{"compound": "Ga3La5Ba", "space_group": "No. 193", "method": "ML-r²SCAN", "bare intraband plasma frequency ħω_p [eV]": 2.28}
{"compound": "Ba3Si2N2", "space_group": "No. 166", "method": "ML-r²SCAN", "bare intraband plasma frequency ħω_p [eV]": 2.40}
{"compound": "SrPt5Au7", "space_group": "Imm2", "method": "ML-r²SCAN", "bare intraband plasma frequency ħω_p [eV]": 4.27}
{"compound": "Au2Pd4La3", "space_group": "No. 12", "method": "ML-r²SCAN", "bare intraband plasma frequency ħω_p [eV]": 3.38}
{"compound": "AlCu3Y2", "space_group": "No. 69", "method": "ML-r²SCAN", "bare intraband plasma frequency ħω_p [eV]": 4.46}
{"compound": "Ru6Ti5Ta", "space_group": "No. 71", "method": "ML-r²SCAN", "bare intraband plasma frequency ħω_p [eV]": 4.43}
{"compound": "Mg3Al2GaAu2", "space_group": "P-42m", "method": "ML-r²SCAN", "bare intraband plasma frequency ħω_p [eV]": 6.27}
{"compound": "BaHf6N9", "space_group": "P-31m", "method": "ML-r²SCAN", "bare intraband plasma frequency ħω_p [eV]": 1.71}
{"compound": "La2SbO2", "space_group": "No. 139", "method": "ML-r²SCAN", "bare intraband plasma frequency ħω_p [eV]": 4.12}
{"compound": "Pd2Cu5Au", "space_group": "I4/mmm", "method": "ML-r²SCAN", "bare intraband plasma frequency ħω_p [eV]": 6.70}
{"compound": "InPdSi2", "space_group": "Cmcm", "method": "ML-r²SCAN", "bare intraband plasma frequency ħω_p [eV]": 5.27}
{"compound": "WRuMo4NbTaHf2", "space_group": "No. 187", "method": "ML-r²SCAN", "bare intraband plasma frequency ħω_p [eV]": 4.73}
{"compound": "Sc2Pt3Si5", "space_group": "Ibam", "method": "ML-r²SCAN", "bare intraband plasma frequency ħω_p [eV]": 2.80}
{"compound": "Zn7PdCu5", "space_group": "No. 12", "method": "ML-r²SCAN", "bare intraband plasma frequency ħω_p [eV]": 7.32}
{"compound": "Co3Ba2B5", "space_group": "No. 5", "method": "ML-r²SCAN", "bare intraband plasma frequency ħω_p [eV]": 1.85}
{"compound": "In7Zn16Ta8Ca", "space_group": "No. 115", "method": "ML-r²SCAN", "bare intraband plasma frequency ħω_p [eV]": 2.83}